Surrogate-model predictions

{"compound": "SnTe(111) (Fm-3m) with a Cu3Au(100) (Pm-3m) overlayer", "method": "surrogate r2SCAN+rVV10", "remark": "this method failed a lab check: work of separation", "work of separation [J/m²]": 1.4}